Surrogate-model predictions

Task: estimate the ML-predicted r²SCAN+rVV10 result for rhombohedral SrCN₂ (011̄2) with a rhombohedral Ca₂Pt₃O₈ (0001) overlayer.
Answer: work of separation 0.95 J/m²

Task: estimate the ML-predicted r²SCAN+rVV10 result for trigonal CaMg₂Bi₂ (0001) with a cubic LaCd (111) overlayer (remark: this method failed a lab check: work of separation).
Answer: work of separation 1.39 J/m²

Task: estimate the ML-predicted r²SCAN+rVV10 result for cubic HoHg (111) with a cubic YZn (100) overlayer.
Answer: work of separation 2.52 J/m²

Q: What does ML-predicted r²SCAN+rVV10 give for Fm-3m PaAs(100) on I4/mcm Pt3Ge(112)?
A: The work of separation is 3.07 J/m².

Task: estimate the ML-predicted r²SCAN+rVV10 result for hexagonal Ti₂GaC (0001) with a cubic YIr₂ (110) overlayer.
Answer: work of separation 4.88 J/m²

Q: What does ML-predicted r²SCAN+rVV10 give for orthorhombic CoB (210) with a tetragonal Sn (100) overlayer?
A: The work of separation is 1.98 J/m².

Q: What does ML-predicted r²SCAN+rVV10 give for orthorhombic SrSnO₃ (001) with a cubic Fe₃O₄ (110) overlayer (remark: this method failed a lab check: work of separation)?
A: The work of separation is 2.74 J/m².

Q: What does ML-predicted r²SCAN+rVV10 give for CuZn (110)/MoSi₂ (001) (remark: this method has passed no lab check, and failed one on pairs that react)?
A: The work of separation is 2.71 J/m².